Machine-learning estimates, not calculations

ML-predicted HSE06 predicts that the (As_F–Ti_Ca) defect complex in CaF2 (space group Fm-3m, No. 225) has a complex binding energy ((As_F–Ti_Ca) (q = +6) formed from As_F (q = +4) + Ti_Ca (q = +2), positive = bound) of -1.02 eV.
ML-predicted HSE06 gives the (Lu_In–Mo_In) defect complex in c-In2O3 a complex binding energy (neutral defects, positive = bound) of 0.05 eV.
ML-HSE06 predicts that the (Al_Ti–Si_Ti) defect complex in anatase TiO2 has a complex binding energy ((Al_Ti–Si_Ti) (q = -1) formed from Al_Ti (q = -1) + Si_Ti (q = 0), positive = bound) of 0.19 eV.
ML-estimated HSE06 predicts that Fe on Al's site next to Ge on Al's site in α-Al2O3 (space group R-3c) has a complex binding energy (neutral defects, positive = bound) of 2.32 eV.
ML-HSE06 predicts that the (K_i–O_i) defect complex in h-BN (space group P6_3/mmc, No. 194) has a complex binding energy ((K_i–O_i) (q = +1) formed from K_i (q = +1) + O_i (q = 0), positive = bound) of 0.78 eV.
estimated HSE06 predicts that the (Al_Zr–B_Zr) defect complex in ordered Hf0.5Zr0.5O2 (space group Pc, No. 7) (alloy in an ordered configuration) has a complex binding energy ((Al_Zr–B_Zr) (q = +1) formed from Al_Zr (q = 0) + B_Zr (q = +1), positive = bound) of 1.29 eV.
surrogate HSE06 gives the (C_Ga–W_Ga) defect complex in zinc-blende GaAs (space group F-43m, No. 216) a complex binding energy (neutral defects, positive = bound) of 0.69 eV.
surrogate HSE06 predicts that C on Si's site next to N on Ge's site in zinc-blende SiGe (space group F-43m) (an ordered alloy) has a complex binding energy (neutral defects, positive = bound) of 0.37 eV.